Learned estimates of DFT results for real and hypothetical materials:

We ran ML-DFT-r2SCAN on a-Hf₀.₆₅Zr₀.₂₃Al₀.₁₂O₁.₉₄ (remark: a learned potential made the glass) and found that its static dielectric constant is 19.2.